Surrogate-model predictions

| compound | case | method | result |
|---|---|---|---|
| 4H-SiC | N on Si's site next to O on C's site | ML-estimated HSE06 | binding energy for all-neutral constituents 3.01 eV |
| monoclinic HfO2 | extra Fe atom between lattice sites and Ta occupying one Hf site side by side | ML-predicted HSE06 | binding energy (Fermi level at mid-gap) -0.17 eV |
| α-Al2O3 | nearest-neighbor pair of an O_i interstitial and a phosphorus atom occupying an oxygen site | ML-predicted HSE06 | binding energy for E_F pinned at the conduction band's bottom -0.08 eV |